Approximate values from a learned model for real and hypothetical materials.

compound, space group, functional, formation energy per atom [eV per atom]
monoclinic Co₂TiO₅, No. 12, ML-DFT (r2SCAN), -1.93